- Y₄Ta₂Ge₄Pt₉W₂ [#156]: ML-r2SCAN stiffness coefficient c44 70.9 GPa
- CaEuIn₂PdAu [#147]: ML-r2SCAN stiffness coefficient c44 27.4 GPa
- Ge₆C₂Sb [#136]: ML-r2SCAN stiffness coefficient c44 48.0 GPa
- Lu₃Fe₂CoSi₂Sn [#129]: ML-r2SCAN stiffness coefficient c44 67.4 GPa
- Ca₃Ni₄Si₂ [#12]: ML-r2SCAN stiffness coefficient c44 38.1 GPa
- ZrAlNi4BMo [Pmmm]: ML-r2SCAN stiffness coefficient c44 96.6 GPa
- AgBSi₄As₄ [#215]: ML-r2SCAN stiffness coefficient c44 55.5 GPa
- BiTlPdSe3 [P212121]: ML-r2SCAN stiffness coefficient c44 13.3 GPa
- Li2GeSeS2 [Cmc21]: ML-r2SCAN+rVV10 stiffness coefficient c44 15.7 GPa
- Ti₂Ni₉Sn [#123]: ML-r2SCAN stiffness coefficient c44 128.4 GPa
- Ba19La2Al3Ga2Ag6 [Cmc21]: ML-r2SCAN+rVV10 stiffness coefficient c44 7.5 GPa
- PrTe2Si2C [P4/mmm]: ML-r2SCAN stiffness coefficient c44 24.3 GPa
- VAg₂Ti₃ [#65]: ML-r2SCAN stiffness coefficient c44 61.7 GPa
- Ba₃Ge₂O₇ [#139]: ML-r2SCAN stiffness coefficient c44 73.4 GPa
- P3O5 [P-1]: ML-r2SCAN+U stiffness coefficient c44 14.1 GPa
- La₄TiNbCr₆Ge₃ [#156]: ML-r2SCAN stiffness coefficient c44 40.5 GPa